## monoclinic LiCo11O12 (C2/m, No. 12)
ML-r2SCAN+U results
m*_DOS (electrons): 7 m0

## triclinic K3Ba4InBi2Cl8 (P-1, No. 2)
ML-r2SCAN+rVV10 results
m*_DOS (electrons): 1.1 m0